formula & symmetry & functional & predicted bandgap energy [eV] \\
\hline
Rb$_3$Y$_6$In$_3$H$_7$ & P$\bar{1}$, #2 & ML-HSE & 0.00 \\